a BaxSr1−xZrO3 (x = 0.5)/PbZrO3 heterostructure, strained to BaSnO3 (001) was studied in an ML model of a dielectric-dependent hybrid + spin-orbit coupling (remark: this method failed a lab check), where its Ec(PbZrO3) - Ec(Ba0.5Sr0.5ZrO3) equals -0.86 eV. Within ML-r2SCAN+rVV10 with HSE06 band edges, HfO2(110) (polar orthorhombic hafnia type) with a Pd(111) overlayer is found to have a ΦBn of 3.47 eV. Within ML-r²SCAN, the (11-21) face of Al1 Dy1 Mg1 in P-62m is found to have a surface energy of 1.23 J m⁻². Within ML-GGA-PBEsol, C1 La2 Pd1 Ru1 in P4/mmm is found to have a G of 38.7 GPa. Within ML-r²SCAN, SrCa3Hf14O32 in P-31c is found to have a bulk modulus of 166 GPa. A pair of Mn_Zn and Zn_Mn antisite defects in Mn2 Se4 Zn1 in Fd-3m (charge: 0) was studied in ML-r²SCAN, where its defect formation energy E_form of a closely spaced antisite pair equals 0.46 eV. Within ML-r2SCAN+rVV10, a bilayer of NiC4N2H8O4 (remark: this method failed a lab check) is found to have a work of separation W_sep of 0.549 J m⁻². amorphous Si–As–Se (15 at.% Si, 34 at.% As and 51 at.% Se) was studied in ML-r2SCAN+D3 (remark: a learned potential made the glass), where its form. energy equals -0.16 eV/atom. Within ML-r²SCAN, O11 Tb2 Te4 in C2/c is found to have an electronic dielectric permittivity εel (r2SCAN meta-GGA) of 4.38. Within ML-r2SCAN+rVV10, In(101) on MoN-ended MoN(11−20) (δ-MoN structure) (remark: this method failed a lab check) is found to have a W_sep of 2.08 J m⁻². Within ML-r2SCAN+rVV10, Ba1 Ca5 Te6 in C2/m (temperature: 300) is found to have a direction-averaged phonon thermal conductivity of the isotopically pure crystal at 300 K from the Boltzmann transport equation with r2SCAN of 4.8 W/m·K. A magnesium dopant on an yttrium site in Sb1 Se3 Y1 in P21/m was studied in ML-r2SCAN+rVV10 with HSE06 band edges (remark: further charges may be stable), where its (0/−) charge transition level above the VBM equals 0.03 eV. Within ML-r2SCAN+rVV10, the (10-14) face of As2 Ba1 Li4 in R-3m is found to have an IP of 3.25 eV. Within ML-r²SCAN, In1 Mo2 Ti3 in P4/mmm is found to have a plasma frequency of 4.15 eV. Mo3Te4(01-12) on cubic HfO2(110) was studied in ML-r2SCAN+rVV10 with HSE06 band edges (remark: this method failed a lab check), where its ΦBn equals 2.97 eV. Ag2 As1 Fr1 S4 in I222 was studied in ML-HSE, where its estimated band-gap energy equals 1.83 eV. Y3Ag3Sn7Te20 in C2/c was studied in ML-r2SCAN+rVV10, where its E_f equals -0.48 eV/atom. The (131) face of Mn1 Pt3 Rh1 in Cmcm was studied in ML-r²SCAN, where its electron work function equals 5.13 eV. Within ML-r²SCAN, a pair of Pd_Se and Se_Pd antisite defects in Pd16 Se7 Te1 Ti5 in P6mm (charge: 0) is found to have a defect formation energy E_form of a closely spaced antisite pair of 1.57 eV. Within ML-r²SCAN, Li3 Mg1 Nb1 O5 in P-1 is found to have an average electron effective mass of 1.98 m₀. Au1 Cu2 Sc3 Se3 Te3 in I212121 was studied in ML-HSE, where its estimated band-gap energy equals 1.09 eV. Within ML-r²SCAN, a dilute Hf solute in Re in P63/mmc is found to have an enthalpy of solution from the pure element of 0.28 eV. Within ML-r2SCAN+rVV10, C1 Ca2 Pd2 in Cmcm is found to have an E_f of -0.44 eV/atom. Hf13 Mo3 N16 in P-62m was studied in ML-r²SCAN, where its E_f equals -1.67 eV/atom.